Estimated by a model fitted to DFT

| Formula | Symmetry | System | Theory | Result |
|---|---|---|---|---|
| TiC | - | Lu_Ti + V_Ti complex, rock-salt | surrogate r2SCAN | energy barrier for diffusion (excluding formation) 5.4 eV |
| germanium | - | vacancy-mediated Au_Ge (V_Ge partner) carrying total charge +1 | ML-estimated r2SCAN | diffusion barrier 1.03 eV |
| rhombohedral LaAlO3 | - | Sb in interstitial configuration in the +5 charge state | ML-HSE06 | hopping barrier for long-range diffusion 2.94 eV |
| YOF | - | Y-site Cd with an adjacent Y vacancy with charge -4, rhombohedral | ML-r2SCAN | hopping barrier for long-range diffusion 2.71 eV |
| wurtzite ZnO | - | interstitial Cr atoms with charge +2 | ML-r2SCAN | long-range migration barrier 0.91 eV |
| fluorite CaF2 | - | +4 state of Si(i) | estimated HSE06 | migration enthalpy 2.31 eV |
| GaN | - | diffusing Co interstitials with charge +3, wurtzite | surrogate r2SCAN | migration barrier 1.87 eV |
| HfO2 | P21/c | diffusing N interstitials carrying total charge +1, monoclinic | estimated r2SCAN | diffusion barrier 2.23 eV |
| MoS2 | - | mobile interstitial P, q = -1, bulk 2H | ML-predicted r2SCAN | migration enthalpy 1.03 eV |
| BeO | P63mc | C_O-V_O pair with charge +2, wurtzite | ML-estimated r2SCAN | migration energy 2.81 eV |
| SiO2 | P3221 | As_O with a neighbouring V_O [+3], α-quartz | estimated r2SCAN | migration barrier 3.43 eV |
| hafnon, HfSiO4 | - | interstitial S atom with charge 0 | surrogate r2SCAN | rate-limiting migration barrier 0.52 eV |
| zinc-blende GaSb | - | Si_Ga–V_Ga complex [-1] | estimated r2SCAN | diffusion barrier 1.7 eV |
| SiC | P63mc | migration of interstitial As, 4H, charge +2 | ML-estimated HSE06 | diffusion barrier 2.25 eV |
| Y2O3 | Ia-3 | S migration by the vacancy mechanism, bixbyite, on O's site, paired with a vacancy of O, charge +2 | ML-estimated HSE06 | diffusion barrier 1.87 eV |
| Si3N4 | P6_3/m | diffusion of interstitial vanadium, β-phase, +1 charge state | ML-estimated r²SCAN | migration barrier 0.56 eV |